Values estimated by a neural network for real and hypothetical materials:

We ran ML-r²SCAN on Al alloyed with V (T = 500 K) and found that its free energy change per solute atom on segregation from the bulk to grain boundaries is -0.23 eV.

When Pd alloyed with Co (T = 600 K) is calculated with ML-r²SCAN, the free energy change per solute atom on segregation from the bulk to grain boundaries is -0.17 eV.

When Hf in hcp Co at 650 K is calculated with ML-r²SCAN, the free energy change per solute atom on segregation from the bulk to grain boundaries is -0.67 eV.

We ran ML-r²SCAN on Sc in Cu at 900 K and found that its free energy change per solute atom on segregation from the bulk to grain boundaries is -0.78 eV.

We ran ML-r²SCAN on Mo alloyed with Sr (T = 550 K) and found that its free energy change per solute atom on segregation from the bulk to grain boundaries is -2.24 eV.

We ran ML-r²SCAN on P in Rh at 550 K and found that its free energy change per solute atom on segregation from the bulk to grain boundaries is -1.49 eV.

We ran ML-r²SCAN on W alloyed with V (T = 800 K) and found that its free energy change per solute atom on segregation from the bulk to grain boundaries is -0.16 eV.

When Ta alloyed with Ca (T = 550 K) is calculated with ML-r²SCAN, the free energy change per solute atom on segregation from the bulk to grain boundaries is -1.18 eV.

We ran ML-r²SCAN on Mo alloyed with Sb (T = 500 K) and found that its free energy change per solute atom on segregation from the bulk to grain boundaries is -1.16 eV.

We ran ML-r²SCAN on Tl in Mo at 750 K and found that its free energy change per solute atom on segregation from the bulk to grain boundaries is -1.33 eV.

When In in Cu at 900 K is calculated with ML-r²SCAN, the free energy change per solute atom on segregation from the bulk to grain boundaries is -0.54 eV.

We ran ML-r²SCAN on Mo alloyed with C (T = 400 K) and found that its free energy change per solute atom on segregation from the bulk to grain boundaries is -2.27 eV.

When Ru alloyed with La (T = 900 K) is calculated with ML-r²SCAN, the free energy change per solute atom on segregation from the bulk to grain boundaries is -1.58 eV.

When Mo alloyed with O (T = 650 K) is calculated with ML-r²SCAN, the free energy change per solute atom on segregation from the bulk to grain boundaries is -2.67 eV.

We ran ML-r²SCAN on Al alloyed with O (T = 550 K) and found that its free energy change per solute atom on segregation from the bulk to grain boundaries is -0.33 eV.

When Al alloyed with Zr (T = 400 K) is calculated with ML-r²SCAN, the free energy change per solute atom on segregation from the bulk to grain boundaries is -0.47 eV.

We ran ML-r²SCAN on Rh alloyed with P (T = 750 K) and found that its free energy change per solute atom on segregation from the bulk to grain boundaries is -1.46 eV.

When Cu alloyed with Sc (T = 450 K) is calculated with ML-r²SCAN, the free energy change per solute atom on segregation from the bulk to grain boundaries is -0.86 eV.

We ran ML-r²SCAN on Cu alloyed with Re (T = 700 K) and found that its free energy change per solute atom on segregation from the bulk to grain boundaries is -0.26 eV.

We ran ML-r²SCAN on Ti alloyed with Sn (T = 900 K) and found that its free energy change per solute atom on segregation from the bulk to grain boundaries is -0.23 eV.

We ran ML-r²SCAN on Mg in Ag at 550 K and found that its free energy change per solute atom on segregation from the bulk to grain boundaries is -0.14 eV.

We ran ML-r²SCAN on Al alloyed with La (T = 700 K) and found that its free energy change per solute atom on segregation from the bulk to grain boundaries is -1.80 eV.

We ran ML-r²SCAN on Cd in Ir at 450 K and found that its free energy change per solute atom on segregation from the bulk to grain boundaries is -0.84 eV.

When Al alloyed with B (T = 550 K) is calculated with ML-r²SCAN, the free energy change per solute atom on segregation from the bulk to grain boundaries is -0.82 eV.

When O in Ta at 450 K is calculated with ML-r²SCAN, the free energy change per solute atom on segregation from the bulk to grain boundaries is -1.41 eV.

When Ta alloyed with Ca (T = 650 K) is calculated with ML-r²SCAN, the free energy change per solute atom on segregation from the bulk to grain boundaries is -1.17 eV.

When Co alloyed with O (T = 600 K) is calculated with ML-r²SCAN, the free energy change per solute atom on segregation from the bulk to grain boundaries is -1.03 eV.

When Cu alloyed with N (T = 500 K) is calculated with ML-r²SCAN, the free energy change per solute atom on segregation from the bulk to grain boundaries is -0.64 eV.

We ran ML-r²SCAN on Ru alloyed with In (T = 750 K) and found that its free energy change per solute atom on segregation from the bulk to grain boundaries is -0.73 eV.

When Ag alloyed with Zn (T = 700 K) is calculated with ML-r²SCAN, the free energy change per solute atom on segregation from the bulk to grain boundaries is -0.14 eV.

When the Sr impurity in HCP Co at T = 600 K is calculated with ML-r²SCAN, the free energy change per solute atom on segregation from the bulk to grain boundaries is -1.86 eV.

When Cu alloyed with Ca (T = 700 K) is calculated with ML-r²SCAN, the free energy change per solute atom on segregation from the bulk to grain boundaries is -1.35 eV.